Estimates for ideal, clean interfaces

When a TmOI (001)/Rb2Se3 (010) stack is calculated with ML-r2SCAN+rVV10, the work per unit area to separate the interface into two free surfaces is 0.3 J/m^2.
When a tetragonal MoO2 (101)/PtSi (100) stack is calculated with ML-r2SCAN+rVV10, the work per unit area to separate the interface into two free surfaces is 2 J/m^2.
When Fd-3m ZrW2(100) on Fd-3m Bi2Ru2O7(111) is calculated with ML-r2SCAN+rVV10, the work per unit area to separate the interface into two free surfaces is 4.4 J/m^2.
When Al(111) on Ti5Si3(10−10) (Mn5Si3 structure) is calculated with ML-r2SCAN+rVV10 (remark: this method has passed no lab check, and failed one on pairs that react), the reversible work per unit area to separate the interface into two free surfaces is 2.8 J/m^2.
When F-43m LiZnP(110) on Fd-3m CoAl2O4(110) is calculated with ML-r2SCAN+rVV10, the work per unit area to separate the interface into two free surfaces is 1.5 J/m^2.
We ran ML-r2SCAN+rVV10 on a TaC (100)/MgCN2 (01-12) stack (remark: this method failed a lab check: work of separation) and found that its work per unit area to separate the interface into two free surfaces is 1.1 J/m^2.
We ran ML-r2SCAN+rVV10 on a Ta2B (101)/Ti2GaN (0001) stack and found that its work per unit area to separate the interface into two free surfaces is 4.6 J/m^2.
When a Sr (10-10)/SrCl2 (111) stack is calculated with ML-r2SCAN+rVV10 (remark: this method failed a lab check: work of separation), the work per unit area to separate the interface into two free surfaces is 0.2 J/m^2.
When a HoRh (111)/Ta2B (001) stack is calculated with ML-r2SCAN+rVV10, the work per unit area to separate the interface into two free surfaces is 4.3 J/m^2.
When a Sc4C3 (100)/CaMg2As2 (0001) stack is calculated with ML-r2SCAN+rVV10, the work per unit area to separate the interface into two free surfaces is 1.3 J/m^2.
We ran ML-r2SCAN+rVV10 on a LaSn3 (110)/PrH2 (111) stack and found that its work per unit area to separate the interface into two free surfaces is 1.3 J/m^2.
When a film of Pb (001) on MoB2 (10−14) is calculated with ML-r2SCAN+rVV10 (remark: this method has passed no lab check, and failed one on pairs that react), the reversible work per unit area to separate the interface into two free surfaces is 1.6 J/m^2.